Learned estimates of DFT results for materials that may not exist (not first-principles results)

Calculations on melt-quenched amorphous Ge$_{0.54}$As$_{0.05}$Se$_{0.41}$ with ML-r2SCAN+rVV10 (remark: a learned potential made the glass) yield a Young's modulus of 37 GPa.
With ML-r2SCAN+rVV10, we obtain for C19H13CoNO5 (Pm-3m) an E$_f$ of -0.2 eV atom⁻¹.
Calculations on the LiYF$_4$(112) (scheelite type)/Ag(001) interface with ML-r2SCAN+rVV10 with HSE06 band edges yield a Φ$_{Bn}$ of 3.9 eV.
Calculations on Os(0001) on NbO(110) (niobium monoxide structure) with ML-r2SCAN+rVV10 (remark: this method failed a lab check) yield a work of separation of 3.9 J m⁻².
With ML-r2SCAN+rVV10 with HSE06 band edges, we obtain for the BiOI(001) (P4/nmm)/ScNiBi(100) (F-43m) heterojunction a VBO (film − the substrate) of -2.9 eV.
Calculations on a V$_{As}$ center in Zn$_2$Ge$_2$As$_3$Sb (C2) with ML-r2SCAN with HSE06 band edges (remark: further charges may be stable) yield a (0/−) defect level above the top of the valence band of 0.2 eV.
Calculations on amorphous Li47S17Si36 with ML-r2SCAN with HSE06's shift (remark: a learned potential made the glass; this method failed a lab check) yield an estimated optical band gap (Tauc) of 2.2 eV.
Calculations on melt-quenched amorphous Si$_{0.12}$Sb$_{0.15}$Te$_{0.5}$Se$_{0.23}$ with an ML model of a learned potential yield a ρ of 5.0 g cm⁻³.